GaCu2Ti3 in P4/mmm was studied in ML-r²SCAN, where its shear sound velocity equals 3.10 km s⁻¹.
Within ML-r²SCAN, Ga3W2Zr3 in P63/mcm is found to have a shear sound velocity of 3.01 km s⁻¹.
Within ML-r²SCAN, ZrPd2Mg3Sc3 in P-62m is found to have a shear sound velocity of 2.28 km s⁻¹.
Within ML-r²SCAN, ScAgSbSe4 in Imma is found to have a shear sound velocity of 1.67 km s⁻¹.
Within ML-r²SCAN, A15 NiV3 is found to have a shear sound velocity of 3.86 km s⁻¹.
Ag6SbBiS6 in R3 was studied in ML-r²SCAN, where its shear sound velocity equals 1.23 km s⁻¹.
Fe2Ba6O in P21/c was studied in ML-r²SCAN, where its shear sound velocity equals 1.28 km s⁻¹.
AlGa4Pd3La2 in P-4m2 was studied in ML-r²SCAN, where its shear sound velocity equals 1.91 km s⁻¹.
Within ML-r²SCAN, Nd3Mg3V2FeRh5 in P1 is found to have a shear sound velocity of 2.12 km s⁻¹.
Rh2Ga2CrF18 in P21/c was studied in ML-r²SCAN+U+rVV10, where its shear sound velocity equals 2.62 km s⁻¹.
Within ML-r²SCAN, Pd4YP12 in Im-3 is found to have a shear sound velocity of 2.92 km s⁻¹.
VInSbF6 in P3 was studied in ML-r²SCAN+U+rVV10, where its shear sound velocity equals 1.46 km s⁻¹.